Estimated by a model fitted to DFT

Calculations on the lithium-nitrogen pair (Li$_\text{i}$–N$_\text{O}$) in C-type yttrium oxide with surrogate HSE06 yield a pairing energy (isolated defects minus complex) for (N$_\text{O}$-Li$_\text{i}$)$^{5+}$ formed from N$_\text{O}^{4+}$ + Li$_\text{i}^{+}$ of -0.85 eV.
Calculations on the nitrogen-chlorine pair (N$_\text{i}$–Cl$_\text{i}$) in zinc-blende aluminum arsenide [#216] with surrogate HSE06 yield a pairing energy (isolated defects minus complex) for (Cl$_\text{i}$-N$_\text{i}$)$^{+}$ formed from Cl$_\text{i}^{+}$ + N$_\text{i}^{0}$ of 0.78 eV.
Calculations on the platinum-oxygen pair (Pt$_\text{C}$–O$_\text{C}$) in cubic diamond (carbon) with ML-estimated HSE06 (remark: shallow levels aren't counted) yield a charge-state transition level (0/-) referenced to the VBM of 3.19 eV.
With ML-estimated HSE06, we obtain for the chlorine-sodium pair (Cl$_\text{i}$–Na$_\text{Mo}$) in molybdenite (molybdenum disulfide) [#194] a pairing energy (isolated defects minus complex) for Fermi energy at the valence band edge of 1.61 eV.
With ML-HSE06, we obtain for the lithium-indium pair (Li$_\text{Ga}$–In$_\text{Ga}$) in ZB gallium arsenide a pairing energy (isolated defects minus complex) for (In$_\text{Ga}$-Li$_\text{Ga}$)$^{-}$ formed from In$_\text{Ga}^{0}$ + Li$_\text{Ga}^{-}$ of 0.04 eV.
Calculations on cobalt-vacancy-assisted migration of cobalt-site oxygen in fluorite-type cobalt disilicide with ML-r2SCAN yield a migration barrier of 3.68 eV.
With surrogate HSE06, we obtain for the zirconium-rhenium pair (Zr$_\text{Si}$–Re$_\text{Si}$) in beta-silicon nitride a pairing energy (isolated defects minus complex) for (Re$_\text{Si}$-Zr$_\text{Si}$)$^{+}$ formed from Re$_\text{Si}^{+}$ + Zr$_\text{Si}^{0}$ of 0.27 eV.
Calculations on the yttrium-sodium pair (Y$_\text{Ga}$–Na$_\text{Ga}$) in wurtzite gallium nitride [#186] with surrogate HSE06 yield a pairing energy (isolated defects minus complex) for (Na$_\text{Ga}$-Y$_\text{Ga}$)$^{-}$ formed from Na$_\text{Ga}^{-}$ + Y$_\text{Ga}^{0}$ of 0.07 eV.
With ML-r2SCAN, we obtain for germanium-vacancy-assisted migration of germanium-site antimony in rutile germanium dioxide (q = -3) a migration barrier of 3.1 eV.
With ML-r2SCAN, we obtain for P$_\text{i}$ migration in α-quartz silica (q = +3) a migration barrier of 1.19 eV.
With ML-estimated HSE06, we obtain for the yttrium-beryllium pair (Y$_\text{B}$–Be$_\text{B}$) in zinc-blende boron nitride a pairing energy (isolated defects minus complex) for (Be$_\text{B}$-Y$_\text{B}$)$^{+}$ formed from Be$_\text{B}^{-}$ + Y$_\text{B}^{2+}$ of 1.61 eV.
Calculations on In on Ti's site next to Y on Ti's site in anatase TiO2 [I41/amd] with ML-predicted HSE06 yield a pairing energy (isolated defects minus complex) for neutral pair from neutral constituents of 0.43 eV.
Calculations on the tin-nitrogen pair (Sn$_\text{Zr}$–N$_\text{O}$) in monoclinic zirconia with ML-predicted HSE06 (remark: shallow levels aren't counted) yield a charge-state transition level (3+/2+) referenced to the VBM of 1.7 eV.
Calculations on oxygen-vacancy-assisted migration of oxygen-site carbon in bixbyite indium oxide (q = 0) with ML-r2SCAN yield a migration barrier of 1.98 eV.
Calculations on the beryllium-aluminum pair (Be$_\text{i}$–Al$_\text{Sc}$) in C-type scandium oxide with ML-HSE06 yield a pairing energy (isolated defects minus complex) for (Al$_\text{Sc}$-Be$_\text{i}$)$^{2+}$ formed from Al$_\text{Sc}^{0}$ + Be$_\text{i}^{2+}$ of 0.62 eV.
With estimated HSE06, we obtain for the hydrogen-manganese pair (H$_\text{i}$–Mn$_\text{Al}$) in wurtzite aluminum nitride a pairing energy (isolated defects minus complex) for neutral pair from neutral constituents of 3.09 eV.
Calculations on silicon-vacancy-assisted migration of silicon-site tin in 3C-silicon carbide (q = +4) with ML-predicted r2SCAN yield a migration barrier of 6.37 eV.
With estimated r2SCAN, we obtain for hafnium-vacancy-assisted migration of hafnium-site indium in polar orthorhombic hafnium oxide (q = -5) a migration barrier of 2.41 eV.
With ML-HSE06, we obtain for the lithium-chlorine pair (Li$_\text{Ga}$–Cl$_\text{O}$) in beta-gallium oxide [#12] a pairing energy (isolated defects minus complex) for neutral pair from neutral constituents of 4.23 eV.
Calculations on the carbon-silicon pair (C$_\text{i}$–Si$_\text{Al}$) in theta-alumina with ML-estimated HSE06 (remark: shallow levels aren't counted) yield a charge-state transition level (3+/2+) under the CBM of 5.35 eV.
With ML-predicted r2SCAN, we obtain for S migration by the interstitial mechanism in GaP [F-43m] (zinc-blende, charge -2) a migration barrier of 1.05 eV.
Calculations on the phosphorus-indium pair (P$_\text{Si}$–In$_\text{Si}$) in zircon-type ZrSiO$_{4}$ with ML-estimated HSE06 yield a pairing energy (isolated defects minus complex) for (In$_\text{Si}$-P$_\text{Si}$)$^{0}$ formed from In$_\text{Si}^{-}$ + P$_\text{Si}^{+}$ of 0.41 eV.
Calculations on a complex of the vanadium interstitial and substitutional arsenic in diamond cubic silicon with ML-estimated HSE06 (remark: shallow levels aren't counted) yield a charge-state transition level (2+/+) referenced to the VBM of 0.54 eV.
With ML-estimated r2SCAN, we obtain for tungsten-vacancy-assisted migration of tungsten-site germanium in bcc tungsten a migration barrier of 2.19 eV.
Calculations on the rhenium-barium pair (Re$_\text{Zr}$–Ba$_\text{Zr}$) in HfZrO$_{4}$ (HZO) [#7] (alloy with ordered site occupancy) with ML-HSE06 yield a pairing energy (isolated defects minus complex) for Fermi energy at the conduction band edge of -0.67 eV.
With surrogate HSE06, we obtain for Cd on Be's site next to Sc on Be's site in wurtzite BeO [P63mc] a pairing energy (isolated defects minus complex) for (Cd$_\text{Be}$-Sc$_\text{Be}$)$^{-}$ formed from Cd$_\text{Be}^{0}$ + Sc$_\text{Be}^{-}$ of 1.18 eV.
With ML-estimated r2SCAN, we obtain for Bi$_\text{i}$ migration in zinc-blende ZnTe (q = +2) a migration barrier of 1.23 eV.
Calculations on the phosphorus-iron pair (P$_\text{Ge}$–Fe$_\text{Ge}$) in α-germanium with ML-HSE06 yield a pairing energy (isolated defects minus complex) for neutral pair from neutral constituents of 0.24 eV.
Calculations on the gallium-iron pair (Ga$_\text{Zn}$–Fe$_\text{In}$) in InGaZnO$_{4}$ (IGZO) [#10] (alloy with ordered site occupancy) with surrogate HSE06 yield a pairing energy (isolated defects minus complex) for (Fe$_\text{In}$-Ga$_\text{Zn}$)$^{+}$ formed from Fe$_\text{In}^{0}$ + Ga$_\text{Zn}^{+}$ of 0.03 eV.
With ML-HSE06, we obtain for the silicon-magnesium pair (Si$_\text{Sn}$–Mg$_\text{Sn}$) in rutile tin dioxide a pairing energy (isolated defects minus complex) for (Mg$_\text{Sn}$-Si$_\text{Sn}$)$^{2+}$ formed from Mg$_\text{Sn}^{+}$ + Si$_\text{Sn}^{+}$ of 0.77 eV.
Calculations on silicon-vacancy-assisted migration of silicon-site bismuth in fluorite-type nickel disilicide with surrogate r2SCAN yield a migration barrier of 1.92 eV.
Calculations on the strontium-carbon pair (Sr$_\text{W}$–C$_\text{S}$) in 2H-tungsten disulfide with ML-HSE06 (remark: shallow levels aren't counted) yield a charge-state transition level (0/-) referenced to the VBM of 0.64 eV.